These calculated values have been blurred a little, so none is exact

{"compound": "α-quartz SiO2", "system": "complex of a vacancy on the O sublattice and Si-site Al (VO–AlSi)", "method": "approximate DFT-HSE06", "binding energy (positive if they attract) (Al_Si(-1) + v_O(0) → Al_Si–v_O(-1)) [eV]": -0.33}
{"compound": "Ge", "system": "complex of a substitutional Sb dopant and a substitutional C dopant (SbGe–CGe)", "method": "approximate DFT-HSE06", "binding energy (positive if they attract) (C_Ge(0) + Sb_Ge(+1) → C_Ge–Sb_Ge(+1)) [eV]": 0.21}
{"compound": "AlN", "system": "complex of Al-site Ti and Al-site Ga (TiAl–GaAl)", "method": "approximate DFT-HSE06", "binding energy (positive if they attract) (between neutral defects) [eV]": 0.13}
{"compound": "zinc-blende GaSb", "space_group": "F-43m", "system": "Te on Sb's site next to a vacancy of Ga", "method": "approximate DFT-HSE06", "binding energy (positive if they attract) (Te_Sb(+1) + v_Ga(-1) → Te_Sb–v_Ga(0)) [eV]": 0.77}
{"compound": "monoclinic ZrO2", "space_group": "P2_1/c", "system": "complex of Zr-site Ta and Zr-site Ga (TaZr–GaZr)", "method": "approximate DFT-HSE06", "remark": "some electrons of Ga_Zr–Ta_Zr(-3) may be the host's own", "binding energy (positive if they attract) (Ga_Zr(-1) + Ta_Zr(0) + 2 e⁻ → Ga_Zr–Ta_Zr(-3)) [eV]": -0.02}
{"compound": "wurtzite GaN", "space_group": "P63mc", "system": "Li on Ga's site next to P on N's site", "method": "approximate DFT-HSE06", "remark": "Li_Ga–P_N can rearrange into a lower defect", "binding energy (positive if they attract) (Li_Ga(-2) + P_N(0) → Li_Ga–P_N(-2)) [eV]": 0.04}
{"compound": "2H-WSe2", "space_group": "P6_3/mmc", "system": "tungsten–selenium divacancy (VW–VSe)", "method": "approximate DFT-HSE06", "remark": "v_Se–v_W(-3) may not be converged", "binding energy (positive if they attract) (v_Se(-1) + v_W(-2) → v_Se–v_W(-3)) [eV]": 2.05}
{"compound": "zinc-blende GaAs", "space_group": "F-43m", "system": "S on As's site next to S on As's site", "method": "approximate DFT-HSE06", "remark": "the host may rearrange around S_As–S_As(0)", "binding energy (positive if they attract) (between neutral defects) [eV]": -0.41}
{"compound": "HfSiO4", "space_group": "I41/amd", "system": "B on Si's site next to P on Si's site", "method": "approximate DFT-HSE06", "binding energy (positive if they attract) (B_Si(+1) + P_Si(+1) → B_Si–P_Si(+2)) [eV]": 0.16}
{"compound": "β-Si3N4", "space_group": "P63/m", "system": "Mg on Si's site next to O on N's site", "method": "approximate DFT-HSE06", "binding energy (positive if they attract) (Mg_Si(-1) + O_N(+1) → Mg_Si–O_N(0)) [eV]": 2.09}
{"compound": "ZnSe", "system": "complex of a vacancy on the Zn sublattice and Zn-site Li (VZn–LiZn)", "method": "approximate DFT-HSE06", "remark": "Li_Zn–v_Zn can rearrange into a lower defect", "binding energy (positive if they attract) (Li_Zn(-1) + v_Zn(-1) → Li_Zn–v_Zn(-2)) [eV]": 0.09}
{"compound": "4H-SiC", "space_group": "P63mc", "system": "Ge on Si's site next to interstitial F", "method": "approximate DFT-HSE06", "binding energy (positive if they attract) (Ge_Si(0) + F_i(+1) → Ge_Si–F_i(+1)) [eV]": 0.03}
{"compound": "ordered Hf0.5Zr0.5O2", "space_group": "Pc", "system": "complex of H at an interstitial site and Hf-site Ti (H(i)–Ti(Hf)), ordered mixed crystal", "method": "approximate DFT-HSE06", "binding energy (positive if they attract) (Ti_Hf(+1) + H_i(+1) → Ti_Hf–H_i(+2)) [eV]": 0.1}
{"compound": "baddeleyite-type HfO2", "system": "complex of Hf-site Ta and Hf-site Sn (TaHf–SnHf)", "method": "approximate DFT-HSE06", "binding energy (positive if they attract) (between neutral defects) [eV]": 0.26}
{"compound": "InP", "system": "complex of In-site Zn and P-site N (ZnIn–NP)", "method": "approximate DFT-HSE06", "binding energy (positive if they attract) (N_P(0) + Zn_In(-1) → N_P–Zn_In(-1)) [eV]": -0.14}
{"compound": "anatase TiO2", "system": "complex of Ti-site Nb and Ti-site Mg (NbTi–MgTi)", "method": "approximate DFT-HSE06", "binding energy (positive if they attract) (between neutral defects) [eV]": 1.87}
{"compound": "cubic Y2O3", "system": "complex of a vacancy on the Y sublattice and Y-site Si (VY–SiY)", "method": "approximate DFT-HSE06", "remark": "the host may rearrange around Si_Y–v_Y(+1)", "binding energy (positive if they attract) (Si_Y(+1) + v_Y(0) → Si_Y–v_Y(+1)) [eV]": 1.45}
{"compound": "alpha-Al2O3", "space_group": "R-3c", "system": "complex of H at an interstitial site and a vacancy on the O sublattice (H(i)–V(O))", "method": "approximate DFT-HSE06", "remark": "the atom fills the vacancy", "binding energy (positive if they attract) (v_O(0) + H_i(+1) → v_O–H_i(+1)) [eV]": 3.37}
{"compound": "Si", "system": "complex of Ni at an interstitial site and a substitutional Ge dopant (Ni(i)–Ge(Si))", "method": "approximate DFT-HSE06", "remark": "Ge_Si–Ni_i(0) is lower with its parts further apart", "binding energy (positive if they attract) (between neutral defects) [eV]": 0.28}
{"compound": "GaP", "system": "complex of H at an interstitial site and Ga-site Mg (H(i)–Mg(Ga))", "method": "approximate DFT-HSE06", "binding energy (positive if they attract) (Mg_Ga(-1) + H_i(-1) → Mg_Ga–H_i(-2)) [eV]": 0.08}
{"compound": "2H-WS2", "system": "complex of S-site O and S-site C (OS–CS)", "method": "approximate DFT-HSE06", "binding energy (positive if they attract) (C_S(-2) + O_S(0) → C_S–O_S(-2)) [eV]": -0.34}
{"compound": "bixbyite Sc2O3", "system": "complex of O-site N and O-site N (NO–NO)", "method": "approximate DFT-HSE06", "remark": "the host may rearrange around N_O–N_O(+4)", "binding energy (positive if they attract) (Fermi level at the host's own trapped hole's level) [eV]": -1.98}
{"compound": "ZnO", "system": "complex of Zn-site Sn and O-site N (SnZn–NO)", "method": "approximate DFT-HSE06", "binding energy (positive if they attract) (between neutral defects) [eV]": 3.22}
{"compound": "2H-MoS2", "space_group": "P63/mmc", "system": "W on Mo's site next to a vacancy of Mo", "method": "approximate DFT-HSE06", "binding energy (positive if they attract) (W_Mo(0) + v_Mo(0) → W_Mo–v_Mo(0)) [eV]": -0.44}
{"compound": "monoclinic Ga2O3", "system": "complex of Ga-site Sn and Ga-site Ca (SnGa–CaGa)", "method": "approximate DFT-HSE06", "binding energy (positive if they attract) (Ca_Ga(-1) + Sn_Ga(+1) → Ca_Ga–Sn_Ga(0)) [eV]": 0.17}
{"compound": "h-BN", "space_group": "P6_3/mmc", "system": "complex of a N-on-B antisite and B-site Mg (NB–MgB)", "method": "approximate DFT-HSE06", "binding energy (positive if they attract) (Mg_B(-1) + N_B(+1) → Mg_B–N_B(0)) [eV]": 2.06}
{"compound": "cubic BAs", "system": "boron–arsenic divacancy (VB–VAs)", "method": "approximate DFT-HSE06", "remark": "v_As–v_B can rearrange into a lower defect; v_As(+1) can rearrange into a lower defect", "binding energy (positive if they attract) (v_As(+1) + v_B(-1) → v_As–v_B(0)) [eV]": 2.57}
{"compound": "C", "space_group": "Fd-3m", "system": "Be on C's site next to a vacancy of C", "method": "approximate DFT-HSE06", "remark": "Be_C–v_C(-3) may not be converged", "binding energy (positive if they attract) (Be_C(-2) + v_C(-1) → Be_C–v_C(-3)) [eV]": 0.99}
{"compound": "sinoite (Si2N2O)", "system": "complex of a vacancy on the O sublattice and a N-on-O antisite (VO–NO)", "method": "approximate DFT-HSE06", "binding energy (positive if they attract) (N_O(-1) + v_O(-1) → N_O–v_O(-2)) [eV]": -0.46}
{"compound": "hexagonal La2O3", "space_group": "P-3m1", "system": "complex of H at an interstitial site and La-site Y (H(i)–Y(La))", "method": "approximate DFT-HSE06", "binding energy (positive if they attract) (Y_La(0) + H_i(+1) → Y_La–H_i(+1)) [eV]": -0.05}